Machine-learning estimates, not calculations

Crystal; Functional; Work of separation [J/m²]
MgRh₂O₄ (100) on a MgO (100) substrate; ML-predicted r2SCAN+rVV10; 1.55